Surrogate-model predictions

4H-SiC, nearest-neighbor pair of a Te_C substitution and a B atom occupying a Si site / estimated HSE06 (remark: shallow levels aren't counted) / transition level above valence band (+1/-1): 2.87 eV
crystalline InGaZnO4, with Ga and Zn ordered in rows, complex of the Mg-on-Zn substitution and O at an interstitial site at nearest-neighbour separation / ML-estimated HSE06 / association energy for Mg_Zn(0) + O_i(+1) → Mg_Zn–O_i(+1): 0.11 eV
silicon, first-neighbour pair formed by the Ca-on-Si substitution and Bi substituting for Si / ML-predicted HSE06 (remark: shallow levels aren't counted) / 0/-1 level relative to the VBM: 0.58 eV
alpha-Al2O3, complex of Li on the Al site and Zr substituting for Al / ML-HSE06 / pair binding energy (Li_Al(-2) + Zr_Al(+1) → Li_Al–Zr_Al(-1)): 1.32 eV
SnO (P4/nmm), interstitial Pd atom, q = +3, tetragonal / ML-r2SCAN / long-range migration barrier: 1 eV
wurtzite GaN, Mg occupying one Ga site in the first coordination shell of the Te_N substitutional defect / surrogate HSE06 / binding energy at E_F = mid-gap: 0.76 eV
zinc-blende Si₀.₅Ge₀.₅, silicon vacancy complexed with an interstitial vanadium atom, atomically ordered alloy / ML-predicted DFT-HSE06 (remark: shallow levels aren't counted) / E(−2/−1) - E_VBM: 1.05 eV
zincite (ZnO), interstitial vanadium atom next to an O-site vacancy / ML-predicted HSE06 hybrid DFT / binding energy (energy released on pairing) for V_O⁺¹ + vanadiumᵢ⁺² -> (V_O–vanadiumᵢ)⁺³: 0.25 eV
quartz-type GeO2, aluminum in place of one germanium atom next to magnesium replacing a germanium atom / ML-estimated HSE06 (remark: shallow levels aren't counted) / position of the 0/-1 level above the VBM: 2.02 eV
β-Ga2O3, Fe_i-Li_i complex / ML-HSE06 (remark: shallow levels aren't counted) / +3/+2 thermodynamic level (from VBM): 1.77 eV
La2O3, Au atom at an interstitial site with charge +3, hexagonal / ML-estimated r2SCAN / migration barrier: 1.4 eV
bulk 2H-WS2, Re on the W sublattice as a nearest neighbour of a single Mo atom replacing W / ML-HSE06 / neutral-state association energy: -0.12 eV
HfZrO4 (Pc), complex of sodium at a hafnium site and an oxygen atom at an interstitial site, an ordered alloy / ML-estimated HSE06 (remark: shallow levels aren't counted) / distance of the -3/-5 level below the conduction band: 2.83 eV
diamond, Ge on the C sublattice and F at an interstitial site side by side / surrogate HSE06 (remark: shallow levels aren't counted) / 0/-1 ionization level above the VBM: 0.68 eV
α-quartz SiO2, Sr substituting for Si next to a K atom at an interstitial site / surrogate HSE06 (remark: shallow levels aren't counted) / transition level above valence band (+1/0): 1.87 eV
monoclinic HfO2 (P21/c), complex of a N atom occupying an O site and a N_i interstitial / ML-predicted HSE06 / binding energy for N_O(-1) + N_i(+2) → N_O–N_i(+1): 1.96 eV